These calculated values have been blurred a little, so none is exact.

Density functional theory with approximate HSE06 puts the acceptor level (0/-) below Ec for the C_O–La_Zr center in hafnium zirconate (Pc, #7, compositionally ordered alloy) at 2.6 eV.
The approximate HSE06 functional places the double donor level (2+/+) below Ec for the Al_Zr–V_O center in monoclinic zirconium oxide at about 4.20 eV.
For the N_O–H_i center in monoclinic hafnium dioxide, the approximate HSE06 transition level (0/2-) below Ec is 1.05 eV.
Density functional theory with approximate HSE06 puts the double acceptor level (-/2-) below Ec for N on O's site next to interstitial F in InGaZnO4 (P2/m, an ordered alloy) (remark: N_O–F_i can rearrange into a lower defect) at about 0.95 eV.
In the case of the Sr_Hf–Ta_Hf center in baddeleyite-type hafnium dioxide (remark: the host may rearrange around Sr_Hf–Ta_Hf(+2); the host may rearrange around Sr_Hf–Ta_Hf(+1)), the double donor level (2+/+) below Ec from approximate HSE06 is about 5.36 eV.
The predicted donor level (+/0) below Ec for N_i in wurtzite gallium(III) nitride (P63mc, #186), using approximate HSE06, is about 1.25 eV.
The approximate HSE06 data give the transition level (0/2-) below Ec for the B_Si–Si_N center in β-trisilicon tetranitride (P63/m, #176) (remark: B_Si–Si_N(0) can rearrange into a lower defect; B_Si–Si_N(-2) can rearrange into a lower defect; B_Si–Si_N can rearrange into a lower defect) as 2.0 eV.
Property: transition level (5+/+) below Ec; system: the C_O–Si_Ga center in β-gallia (remark: C_O–Si_Ga(+5) may not be converged); approximate HSE06 value: about 2.49 eV.
For the triple acceptor level (2-/3-) below Ec of the V_W–H_i center in 2H-tungsten(IV) selenide (remark: at or just beyond a band edge in HSE06), approximate HSE06 yields -0.02 eV.
In the approximate HSE06 description of Ga on Mg's site next to Sc on Mg's site in MgO (Fm-3m), the acceptor level (0/-) below Ec is -0.09 eV.
Within the approximate HSE06 approximation, the triple acceptor level (2-/3-) below Ec for the W_Hf–V_Hf center in hafnium zirconate (Pc, #7, compositionally ordered alloy) (remark: W_Hf–v_Hf can rearrange into a lower defect; a level of W_Hf–v_Hf may be missing) takes the value about 1.98 eV.
